# Estimates from a network trained on simulations for real and hypothetical materials (not first-principles results)

Within ML-r²SCAN+rVV10, amorphous Sn77W14Ga9 oxide (remark: a learned potential made the glass) is found to have a modulus of elasticity of 112 GPa. Within ML-r²SCAN with HSE06 band edges, Li on Ca's site in CaGe4O9 (C2) (remark: further charges may be stable) is found to have an ε(0/1-) − Ev of 1.60 eV. Within ML-r²SCAN+rVV10, amorphous Si₀.₈₁In₀.₁₉Ox (remark: a learned potential made the glass) is found to have a ΔE_form of -2.72 eV/atom. ThPtGa₃(100) surface (Pbcm) was studied in ML-DFT-r2SCAN, where its workfunction equals 3.95 eV. amorphous Ca₀.₈₆Zr₀.₀₉Ge₀.₀₅Ox was studied in ML-DFT-r2SCAN (remark: a learned potential made the glass), where its low-frequency dielectric constant equals 14.4. Y and Te on each other's sites in Y6C2TeS3 (C2/m) (charge: 0) was studied in ML-DFT-r2SCAN, where its E_f (close antisite pair) equals 6.76 eV. Within ML-DFT-r2SCAN, Ca3ZrGeBi6O22 (C2) is found to have a B0 of 108 GPa. Within ML-RPBE, the (011) surface of CaPd2Bi3 (Pmc21) is found to have a nitrogen adsorption energy calculated with the RPBE functional of 1.20 eV. RbK₂GeSe₃ (C2/m) was studied in ML-r²SCAN+rVV10, where its ΔEf equals -1.16 eV/atom. Within ML-DFT-r2SCAN, Fe and Ta on each other's sites in TmTa2Fe9 (R-3m) (charge: 0) is found to have an E_f (close antisite pair) of 0.71 eV. Within ML-r²SCAN with HSE06 band edges, P-site Se in zinc diphosphide (ZnP₂) (P2₁/c) (remark: further charges may be stable) is found to have an ε(1+/0) − Ev of 0.68 eV. the Ti₂CCl₂/monolayer BiOBr junction was studied in ML-r²SCAN+rVV10, where its energy per unit area to separate the interface into unrelaxed slabs equals 0.22 J m-2.